Estimates only: a machine-learned model predicted what each named method would give, and no value below is a calculation or measurement. Some random noise has been added.

System: the Ru (0001)/tugarinovite-type MoO2 (-101) boundary decorated with magnesium at 8.6 atoms per nm² (remark: this method has passed no lab check, and failed one on pairs that react); functional: ML-predicted r2SCAN+rVV10; relaxed film-substrate work of separation: 2.6 J m⁻².
In the ML-predicted r2SCAN meta-GGA description of the interface between Rh (111) and FeB-type TiSi (110) containing carbon impurities at 1.2e15 cm⁻² (remark: not checked against measurements), the relaxed work of adhesion is 2.61 J m⁻².
In this work, the relaxed separation work for Sn (100) in contact with β-YF3-type YF3 (001) across an interface containing a sheet density of 5.7e14 nitrogen atoms per cm² (remark: not checked against measurements) at the ML-predicted r2SCAN meta-GGA level is 0.53 J m⁻².
Within ML-predicted r2SCAN meta-GGA, the interfacial work of separation for Ru (0001) on BaO-ended cubic perovskite-type BaSnO3 (001) with boron at a dose of 7.9e14 cm^-2 between them (remark: not checked against measurements) comes to 2.3 J m⁻².
Evaluating the work of separation for the Ag (111)/HfO2 (111) (baddeleyite type) junction incorporating hydrogen impurities at 8.2e14 cm⁻² (remark: this method failed a lab check: a work of adhesion's change between two substrates) with ML-predicted r2SCAN+rVV10 gives 0.7 J m⁻².
Within ML-predicted r2SCAN meta-GGA, the relaxed adhesion energy (work per area to split the interface, minimized over which surface keeps the impurity) for Au (111) on V-ended cubic perovskite-type SrVO3 (001) with manganese at 8.0 atoms per nm² between them (remark: not checked against measurements) comes to 1.8 J m⁻².
The work of separation (relaxed, with the impurity staying on whichever surface gives the lower energy) obtained with ML-predicted r2SCAN meta-GGA for TiN (001) on B-type pentoxide-type Nb2O5 (111) with a sheet density of 1.3e15 boron atoms per cm² between them (remark: not checked against measurements) is about 0.71 J m⁻².
The short answer is that the ML-predicted r2SCAN+rVV10 interfacial work of separation (both surfaces relaxed, impurity retained by the one that binds it more strongly) for Mo (110)/rock salt-type ZrC (110) with an amount of fluorine equivalent to 0.89 ML between film and substrate (remark: this method has passed no lab check, and failed one on pairs that react) is 2.4 J m⁻².
Going by ML-predicted r2SCAN+rVV10, the relaxed work of separation (impurity left on the energetically preferred surface) for the Co (0001)/delafossite-type PdCoO2 (01-12) interface with nitrogen impurities at 1.3e15 cm⁻² (remark: this method has passed no lab check, and failed one on pairs that react) should be 1.8 J m⁻².
For an overlayer of Au (111) on Re-ended rhenium diboride-type ReB2 (0001) with aluminum at an areal density of 9.8 nm^-2 at the buried interface (remark: not checked against measurements), the relaxed work of separation (cost per unit area of detaching the film, with the impurity on the more favourable face) expected from ML-predicted r2SCAN meta-GGA is 2.80 J m⁻².
ML-predicted r2SCAN+rVV10 | In (101)/B-ended aluminium diboride-type MgB2 (0001) with 2.7e14 sulfur atoms per square centimetre between film and substrate (remark: this method has passed no lab check, and failed one on pairs that react) | relaxed work of separation (cost per unit area of detaching the film, with the impurity on the more favourable face) | 2.1 J m⁻²
Q: What is the ML-predicted r2SCAN+rVV10 work of separation for the Ni (001)/SrO-ended cubic perovskite-type SrTiO3 (001) interface with 4.0e14 atoms/cm² of hydrogen (remark: this method failed a lab check: a work of adhesion's change between two substrates)? A: 1.1 J m⁻².
In this work, the relaxed interfacial work of separation for the Zn (0001)/β-YF3-type YF3 (010) stack with a sheet density of 1.2e15 carbon atoms per cm² between the layers (remark: this method failed a lab check: a work of adhesion's change between two substrates) at the ML-predicted r2SCAN+rVV10 level is 0.36 J m⁻².
If ML-predicted r2SCAN meta-GGA is used for the Mo (110)/β-YF3-type YF3 (010) junction incorporating 0.42 ML of fluorine (remark: not checked against measurements), the resulting work of separation is 0.5 J m⁻².
Note on Au (111) on B-type pentoxide-type Nb2O5 (111) with 7.9 boron atoms per square nanometre trapped beneath the film (remark: not checked against measurements): relaxed work of separation (cost per unit area of detaching the film, with the impurity on the more favourable face) with ML-predicted r2SCAN meta-GGA is 1.19 J m⁻².
For the relaxed work of adhesion of a film of W (110) on niobium monoxide-type NbO (110) with nitrogen at 8.0 atoms per nm² at the interface (remark: this method has passed no lab check, and failed one on pairs that react), ML-predicted r2SCAN+rVV10 yields 3.4 J m⁻².
The ML-predicted r2SCAN+rVV10 value of the work of separation (relaxed, with the impurity staying on whichever surface gives the lower energy) for the In (101)/Co2Si-type Ni2Si (210) interface after the addition of fluorine at 0.25 monolayer coverage (remark: this method has passed no lab check, and failed one on pairs that react) is 1.8 J m⁻².
Method: ML-predicted r2SCAN+rVV10; property: film-substrate work of separation (including relaxation, with the impurity remaining on the surface where it is more stable); structure: the Pd (111)/delafossite-type PtCoO2 (11-20) stack with 9.5e14 nitrogen atoms per square centimetre between the layers (remark: this method has passed no lab check, and failed one on pairs that react); value: 2.0 J m⁻².
